Estimated by a model fitted to DFT

compound & space group & case & method & remark & result \\
\hline
wurtzite GaN & P63mc & B on Ga's site next to Lu on Ga's site & ML-HSE06 & - & binding energy (positive if they attract) (Fermi level at the conduction band's bottom) 0.3 eV \\
c-boron nitride & - & Li–Ag complex (Liᵢ–Ag_{B}) & ML-estimated HSE06 & - & binding energy (positive if they attract) (Ag_B(-2) + Li_i(+1) → Ag_B–Li_i(-1)) 2.58 eV \\
bixbyite indium sesquioxide & - & Cu–Na complex (Cuᵢ–Na_{In}) & ML-HSE06 & shallow levels aren't counted & transition level above valence band (0/-1) 2.43 eV \\
alpha-Al2O3 & R-3c & Sn on Al's site next to Sn on Al's site & surrogate HSE06 & - & binding energy (positive if they attract) (Sn_Al(-1) + Sn_Al(+1) → Sn_Al–Sn_Al(0)) 0.96 eV \\
alpha-quartz silicon dioxide & P3₂21, no. 154 & Ge–Cu complex (Ge_{Si}–Cu_{Si}) & surrogate HSE06 & - & binding energy (positive if they attract) (Cu_Si(+1) + Ge_Si(0) → Cu_Si–Ge_Si(+1)) 0.13 eV \\
silicon carbide & P6₃mc, no. 186 & diffusion of the I_{Si}-V_{Si} complex, 4H, q = -1 & estimated r2SCAN & - & migration barrier 4.98 eV \\
gallia & C2/m, no. 12 & diffusion of the P_{O}-V_{O} complex, β-phase, q = +3 & estimated HSE06 & - & migration barrier 2.32 eV \\
cubic zinc telluride & - & Si–Be complex (Si_{Zn}–Be_{Zn}) & estimated HSE06 & - & binding energy (positive if they attract) (between neutral defects) 0.22 eV \\